Estimates for ideal, clean interfaces

CuZn(110) on Ta-ended Ta2N(10−11) (ε-Fe2N structure) by ML-predicted r2SCAN+rVV10 (remark: this method has passed no lab check, and failed one on pairs that react) -> ideal work of separation (W_sep) 3.83 J/m²
Pnma NaMgF3(101) on Pa-3 SrN2O6(100) by ML-predicted r2SCAN+rVV10 -> separation work 0.68 J/m²